Output of a DFT surrogate for real and hypothetical materials.

| formula | space group | case | method | remark | result |
|---|---|---|---|---|---|
| hexagonal MgNi4S5 | P6_3/mmc | Ni–Mg exchange defect, charge: 0 | ML-r2SCAN+rVV10 | - | defect formation energy E_form of a closely spaced antisite pair 0.68 eV |
| amorphous As28Se50S22 | - | - | ML-r2SCAN+rVV10 | a learned potential made the glass | Young's modulus 13.2 GPa |
| SrHf0.75Sn0.25O3/Ba0.5Pb0.5Zr0.75Ge0.25O3 on BaHf0.25Ti0.75O3(001) | - | - | an ML model of a dielectric-dependent hybrid+SOC | this method failed a lab check | conduction band offset ΔE_c (positive if lower in SrHf0.75Sn0.25O3) -1.17 eV |
| rhombohedral Y2TeO | R3m | - | ML-DFT-r2SCAN | - | shear elastic modulus 53 GPa |
| interface of LaAl0.25Sc0.75O3 with K0.5Na0.5SbO3 on a (001) SrTiO3 substrate | - | - | an ML model of a dielectric-dependent hybrid+SOC | this method failed a lab check | valence band offset ΔE_v (positive if lower in K0.5Na0.5SbO3) 0.69 eV |
| hexagonal NdCu2Al | P6_3/mmc | - | ML-r2SCAN+rVV10 | - | bulk modulus 86 GPa |
| Sn3N4 | Fd-3m | Sn on N's site | ML-DFT-HSE06 | further charges may be stable | (+1/0) thermodynamic transition level above the valence band edge 1.63 eV |
| Hg dissolved in Au at 550 K | - | - | ML-DFT-r2SCAN | - | intergranular segregation free energy -0.27 eV |
| triclinic TlCuPTeSe2 | P-1 | - | ML-r2SCAN+rVV10 | - | orientation-averaged linear expansion coefficient α(300 K) 22.3 ×10⁻⁶ K⁻¹ |
| monoclinic HfMg11B2W2O22 | P2_1/c | - | ML-DFT-r2SCAN | - | hole effective mass m_h* 9.2 m_0 |
| MnTl2Cl8 | C2/m | - | ML-r2SCAN+U+rVV10 | - | predicted electronic band gap 1.29 eV |
| tetragonal La3Cu2Co | P4/mmm | - | ML-DFT-r2SCAN | - | bulk modulus 55 GPa |
| orthorhombic LaZn4Ga2 | Cmmm | neutral lanthanum monovacancy (V_La), La-rich | ML-DFT-r2SCAN | - | formation enthalpy 4.05 eV |
| triclinic Nb5N4 | P1 | (011) face | an ML model of the study of adsorption in HSE06+D4 (starting from r2SCAN's structures) | - | E_ads(O) from HSE06+D4 -2.67 eV |
| hexagonal CrGeOCo | P6_3mc | - | ML-r2SCAN+rVV10 | - | predicted electronic band gap 0.00 eV |
| K2Pt (111) with a RuO2 (100) overlayer | - | - | ML-r2SCAN+rVV10 with HSE06 band edges | this method failed a lab check | barrier height Φ_Bn 1.44 eV |
| interface of ZnS0.0625Se0.8125Te0.125 with GaAs0.0625P0.9375 on a (110) Ge substrate | - | - | ML-HSE06+SOC | this method failed a lab check | valence band offset ΔE_v (positive if lower in GaAs0.0625P0.9375) -0.40 eV |
| YO4 | I4/m | - | ML-DFT-r2SCAN | - | shear elastic modulus 34.0 GPa |
| CoGa3O6 | R3 | - | ML-r2SCAN+U+rVV10 | - | bulk modulus 249 GPa |
| monoclinic FeRh3Pt2 | C2/m | - | ML-DFT-r2SCAN | - | formation energy from the elements -0.11 eV per atom |
| Mn dissolved in Ni at 500 K | - | - | ML-DFT-r2SCAN | - | intergranular segregation free energy -0.22 eV |
| ScZr3Nb | P-1 | neutral Nb vacancy, Nb-rich | ML-DFT-r2SCAN | - | formation enthalpy 1.94 eV |
| RbGaF4 | P4/mbm | - | ML-DFT-r2SCAN | - | static relative permittivity 6.7 |
| Ni2Si5 | P-3m1 | (11-20) surface | ML-RPBE | - | DFT (RPBE) adsorption energy for H* -0.03 eV |
| trigonal InGaSb4 | P3m1 | - | ML-r2SCAN+rVV10 | - | formation energy from the elements -0.02 eV per atom |
| interface of SrTiO3 with CaSnO3 on a (001) K0.5Ag0.5Ta0.75Sb0.25O3 substrate | - | - | an ML model of a dielectric-dependent hybrid+SOC | this method failed a lab check | valence band offset ΔE_v (positive if lower in CaSnO3) 1.11 eV |
| TiB2/GaAs (110) Schottky contact | - | - | ML-r2SCAN with HSE06 band edges | this method failed a lab check | barrier height Φ_Bn 0.44 eV |
| hexagonal TiCrOs6B16 | P-6 | - | ML-DFT-r2SCAN | - | formation energy from the elements -0.31 eV per atom |
| rhombohedral GdTaC2 | R-3m | (10-17) face | ML-DFT-r2SCAN | - | surface energy γ 1.67 J/m^2 |
| F-43m BAs(110) on Fm-3m LaP(100) | - | - | ML-r2SCAN+rVV10 with HSE06 band edges | - | valence band offset ΔE_v (positive if lower in LaP) -0.35 eV |
| tetragonal MgPd3S4 | I4/mmm | - | ML-DFT-r2SCAN | - | bulk modulus 105 GPa |
| hexagonal YBiO3 | P6_3cm | (10-10) face, from the bulk band edges | ML-DFT-HSE06 | - | ionization energy 5.36 eV |